Estimates for ideal, clean interfaces

1. CoSi(110) on top of cubic HfO₂(110): ML-predicted r2SCAN+rVV10 (remark: this method failed a lab check: work of separation) work of separation per unit area 1.49 J m-2
2. P-3m1 Co2AlSi2(01-11) on Pm-3m Pd3Sn(110): ML-predicted r2SCAN+rVV10 work of separation per unit area 3.21 J m-2